Surrogate-model predictions

At the estimated r²SCAN+rVV10 level, a film of ZrRh3(100) on tetragonal YSi2(103) shows a work of separation per unit area of 5.27 J/m².
At the estimated r²SCAN+rVV10 level, a film of HoTe(100) on Ni3Si(100) shows a work of separation per unit area of 2.59 J/m².
According to estimated r²SCAN+rVV10, a film of NaCl(100) on BiI3(01-12) has a work of separation per unit area of 0.21 J/m².
According to estimated r²SCAN+rVV10, Fd-3m MgCu2(100) on Pnma TiSi(110) has a work of separation per unit area of 2.55 J/m².
At the estimated r²SCAN+rVV10 level, a film of MoC(10-10) on TiO2(101) [P42/mnm] (remark: this method failed a lab check: work of separation) shows a work of separation per unit area of 1.6 J/m².
At the estimated r²SCAN+rVV10 level, a film of cubic ZnS(111)B on YI3(0001) shows a work of separation per unit area of 0.27 J/m².
At the estimated r²SCAN+rVV10 level, a film of Na(100) on hexagonal Co(10-10) shows a work of separation per unit area of 1.57 J/m².
At the estimated r²SCAN+rVV10 level, a film of ZrRu(110) on tetragonal YSi2(103) shows a work of separation per unit area of 3.08 J/m².
At the estimated r²SCAN+rVV10 level, P-3m1 MgBr2(0001) on F-43m AlP(100) shows a work of separation per unit area of 0.2 J/m².
According to estimated r²SCAN+rVV10, I4/mmm TiH2(101) on R-3m MoB2(10-11) has a work of separation per unit area of 3.42 J/m².
At the estimated r²SCAN+rVV10 level, Fm-3m MgO(100) on Cmce KO(010) shows a work of separation per unit area of 0.37 J/m².
At the estimated r²SCAN+rVV10 level, a film of 1T'-MoTe2(001) on BaHCl(001) (remark: this method failed a lab check: work of separation) shows a work of separation per unit area of 0.23 J/m².
According to estimated r²SCAN+rVV10, Pbcn FeAl3Si2(110) on I4/mcm CuAl2(110) has a work of separation per unit area of 2.56 J/m².
According to estimated r²SCAN+rVV10, a film of NdS(100) on NiS(11-20) has a work of separation per unit area of 1.88 J/m².
According to estimated r²SCAN+rVV10, a film of Ir2P(110) on tetragonal PbTiO3(100) (remark: this method failed a lab check: work of separation) has a work of separation per unit area of 1.21 J/m².
At the estimated r²SCAN+rVV10 level, a film of Ni3P(110) on Tb(10-10) shows a work of separation per unit area of 3.38 J/m².